formula	space group	case	theory	remark	defect formation energy at mid-gap [eV]
MgZn2Se3	Cc, No. 9	Li at the Zn position (Li_Zn), defect formation energy minimized over growth conditions	ML-r2SCAN with HSE06 band edges	further charges may be stable	0.1